These calculated values have been blurred a little, so none is exact.

For interstitial Ti diffusion in orthorhombic Si₂N₂O (+2 charge state, unpaired electrons: 2), the migration barrier (along [0 0 1]) at the approximate DFT (r2SCAN) level of theory is 1.42 eV.
In the case of interstitial C diffusion in zinc-blende GaSb (neutral), the migration barrier (in all three dimensions) from approximate hybrid DFT (HSE06) is 0.77 eV.
System: interstitial Co diffusion in rock-salt MgO (+1 charge state, unpaired electrons: 2); functional: approximate DFT (r2SCAN); migration barrier (in all three dimensions): about 0.10 eV.
Approximate hybrid DFT (HSE06) predicts the migration barrier (in all three dimensions) for interstitial Hf diffusion in zinc-blende CdTe (+4 charge state) to be 1.9 eV.
What does approximate hybrid DFT (HSE06) give for the migration barrier (along [0 0 1]) of Co migration by the interstitial mechanism in SnO2 (P42/mnm, rutile, charge +2, unpaired electrons: 3)? about 0.63 eV.
Property: migration barrier (in all three dimensions); system: interstitial Pt diffusion in bixbyite Y₂O₃ (+2 charge state); approximate hybrid DFT (HSE06) value: about 1.47 eV.
The approximate DFT (r2SCAN) result for the migration barrier (in all three dimensions) of Zn migration by the vacancy mechanism in TaC (Fm-3m, rock-salt, on Ta's site, paired with a vacancy of Ta) (remark: The lowest form has the vacancy as far from the guest as the definition allows, so they may repel, and be kept together only by the definition) is about 4.72 eV.
The approximate DFT (r2SCAN) data give the migration barrier (within the (1 0 0) plane) for interstitial C diffusion in monoclinic ZrO₂ (-2 charge state) as 1.85 eV.
In the approximate hybrid DFT (HSE06) description of interstitial Be diffusion in monoclinic HfO₂ (+2 charge state), the migration barrier (along [0 0 1]) is 0.5 eV.
For Ga-vacancy-assisted migration of Ga-site Be in zinc-blende GaP (-4 charge state) (remark: The guest and the vacancy have formal charges of one sign, so they may repel, and be kept together only by the definition), approximate DFT (r2SCAN) gives the migration barrier (in all three dimensions) as about 2.73 eV.
